Properties predicted by machine learning.

Crystal, Symmetry, Theory, Remark, Result
monoclinic ZnMgCl₄, P2₁/c, ML-r2SCAN+rVV10 shifted to the HSE06 gap, -, photon energy hν at the 1 per micron onset of direct absorption 6.1 eV
orthorhombic PbVO₃, Pnma, ML-r2SCAN+U+rVV10, -, energy change from FM to the most stable non-FM ordering -3 meV per magnetic atom
FeCo(110) on top of Mg(101̄0), -, ML-r2SCAN+rVV10, -, junction contact potential 1.4 eV
Ca2Pt, Pnnm, ML-r2SCAN, -, DOS at E_F 0.26 per eV per atom
Mg4Cd3Sn, P4/mmm, ML-r2SCAN, -, crystallographic density D_x 5.3 g cm⁻³
tetragonal BaCaMg₄Zr₁₀Cu₄, P4/mmm, ML-r2SCAN, -, magnetization 0.02 T
tetragonal CaV₂Ag₃, P4/mmm, ML-r2SCAN, -, volume-normalized absorption cross section of a small nanosphere in water (400–700 nm) 19 μm²/μm³
tetragonal Ti₄Fe₃Ru, P4/mmm, ML-r2SCAN, -, largest sphere-integrated spin magnetic moment 0.8 μ_B
InGaAg2Ge2, P2221, ML-r2SCAN, -, percentage of solar radiation absorbed by an opaque slab 31 %
rhombohedral Li₃Sn₂ClF₆, R3̄c, ML-r2SCAN, -, vibrational contribution to the free energy at 600 K -107 meV/atom
orthorhombic Si₂Pt₄Au₃Sn, Cmm2, ML-r2SCAN, "probably metallic, and in good metals electrons carry most of the heat", κ_min 0.57 W/m-K
rhombohedral AcAgSeS, R3̄m, ML-r2SCAN+rVV10, -, atomisation energy per atom including spin-orbit effects 4.7 eV per atom
monoclinic RbBa₃Sn₁₅Rh₃, Pm, ML-r2SCAN+rVV10, -, crystallographic density D_x 6.7 g cm⁻³
orthorhombic Y₄Te₄Se, Pbca, ML-r2SCAN+rVV10, -, reflectance at 633 nm 19 %
monoclinic C₁₇H₁₈N₂Si, P2₁, ML-r2SCAN, -, r2SCAN band gap before spin-orbit correction 2.8 eV
tetragonal HgGa₂SiN₄, I4̄2m, ML-r2SCAN, -, modulus of elasticity in tension 233 GPa